About these data: all values are estimated by a machine-learned model of the named method and are neither calculated nor measured. Some random noise has been added.

Result for the B-O pair (B_{i}–O_{i}) in cubic ZnTe, surrogate HSE06 level, binding energy (positive if they attract) (between neutral defects): 4.3 eV.
Note that the surrogate HSE06 E_bind (neutral pair from neutral constituents, positive if bound) for a defect pair of aluminum at the zirconium position and an interstitial tungsten atom in monoclinic hafnium zirconium oxide (HfZrO4) (Pc, ordered alloy structure) is 6.2 eV.
[surrogate HSE06] The binding energy (positive if they attract) (between neutral defects) for a P dopant on a C site complexed with the C self-interstitial in 3C-silicon carbide (F4̄3m, #216) is 1.1 eV.
For the binding energy (neutral defects, energy released on pairing) for P on Te's site next to interstitial Na in zinc-blende CdTe (F-43m), the surrogate HSE06 value is 1.77 eV.
For the defect binding energy (pair and separate parts all uncharged, positive means bound) of an extra Na atom on the monolayer adjacent to a single vanadium atom replacing Te in single-layer MoTe2, surrogate HSE06 yields 1.4 eV.
At the surrogate HSE06 level, the neutral binding energy (referenced to the two isolated neutral defects, positive if pairing is favoured) for one N atom in place of a host Mo atom paired with one Ag atom adsorbed on the sheet at nearest-neighbour distance in single-layer MoTe2 is 2.8 eV.
Result for a N–Sr defect pair (N_O–Sr_Zr) in ordered Hf₀.₅Zr₀.₅O₂ (Pc, ordered alloy structure), surrogate HSE06 level, E_bind (neutral defects, isolated defects minus complex): about 0.2 eV.
Question: For the complex formed by Co incorporated on the Al sublattice and Bi incorporated on the La sublattice in rhombohedral lanthanum aluminate, what is the binding energy E_b for neutral defects (positive if bound) in surrogate HSE06? Answer: 0.6 eV.
We report the surrogate HSE06 binding energy (positive if they attract) (between neutral defects) for Ga-site Pd next to Ga-site Ti in 3C-gallium phosphide as 0.7 eV.
